These calculated values have been blurred a little, so none is exact.

Density functional theory with approximate r2SCAN meta-GGA puts the lowest total energy found for defects 3.61 Å apart minus that of the nearest pair in the 0 charge state for a Ge–Si defect pair (Ge_Si–Si_C) in 4H-SiC (remark: Ge_Si–Si_C(0) can rearrange into a lower defect) at about 0.28 eV.
Evaluating the lowest total energy found for defects 4.39 Å apart minus that of the nearest pair in the -1 charge state for a Ga–N defect pair (Ga_Al–N_O) in θ-Al2O3 with approximate r2SCAN meta-GGA gives about 0.3 eV.
The lowest total energy found for defects 2.52 Å apart minus that of the nearest pair in the 0 charge state that approximate r2SCAN meta-GGA assigns to an Al–As defect pair (Al_C–As_C) in cubic C (#227) is -1.2 eV.
When Se on S's site next to W on Mo's site in 2H-MoS2 (P63/mmc) is treated with approximate r2SCAN meta-GGA, the lowest total energy found for defects 3.98 Å apart minus that of the nearest pair in the 0 charge state is 0.1 eV.
Our approximate r2SCAN meta-GGA estimate of the lowest total energy found for defects 4.34 Å apart minus that of the nearest pair in the 0 charge state for Be on Ga's site next to Si on Ga's site in β-Ga2O3 (C2/m) is 0.0 eV.
Modelling S on N's site next to Si on Al's site in wurtzite AlN (P63mc) with approximate r2SCAN meta-GGA, one finds that the lowest total energy found for defects 3.08 Å apart minus that of the nearest pair in the +2 charge state is 0.0 eV.
The approximate r2SCAN meta-GGA data give the lowest total energy found for defects 4.13 Å apart minus that of the nearest pair in the 0 charge state for a C–vacancy defect pair (C_O–V_O) in c-In2O3 as 1.06 eV.
Note that the approximate r2SCAN meta-GGA lowest total energy found for defects 4.39 Å apart minus that of the nearest pair in the -1 charge state for a Ga–N defect pair (Ga_Al–N_O) in θ-Al2O3 is 0.3 eV.
Property: lowest total energy found for defects 4.77 Å apart minus that of the nearest pair in the 0 charge state; system: a F–P defect pair (F_S–P_S) in 2H-MoS2 (#194); approximate r2SCAN meta-GGA value: about 0.16 eV.
